Predictions of a model fitted to DFT for materials that may not exist:

formula & space group & system & method & remark & trap level E$_{t}$ − E$_{v}$ (-/0) [eV] \\
\hline
C11H12N4O & I-4m2 & H vacancy & ML-HSE06 & further charges may be stable & 2.9 \\
ScAlN2 & Pmc21 & Mn on Sc's site & ML-r2SCAN with HSE06 band edges & further charges may be stable & 2.3 \\
triclinic MgHf$_{2}$O$_{5}$ & P$\bar{1}$ & N dopant on an O site & ML-r2SCAN with HSE06 band edges & further charges may be stable & 2.1 \\
tetragonal calcium cyanamide (CaCN$_{2}$) & I$\bar{4}$2d & S dopant on a N site & ML-r2SCAN with HSE06 band edges & further charges may be stable & 3.0 \\
monoclinic Ni$_{2}$InTaO$_{6}$ & C2/m & Mg dopant on an In site & ML-r2SCAN with HSE06 band edges & further charges may be stable & 0.9 \\
trigonal Sr$_{3}$Mg$_{2}$Cu$_{2}$As$_{4}$ & P$\bar{3}$m1 & C dopant on an As site & ML-DD-RSH-CAM & further charges may be stable & 0.0 \\
tetragonal ordered Hf$_{0.25}$Zr$_{0.75}$O$_{2}$ & I$\bar{4}$2m & Al dopant on a Zr site & ML-DD-RSH-CAM & further charges may be stable & 1.7 \\
orthorhombic vanadium dioxyfluoride (VO$_{2}$F) & P2$_{1}$2$_{1}$2$_{1}$ & C dopant on a F site & ML-DD-RSH-CAM & further charges may be stable & 3.8 \\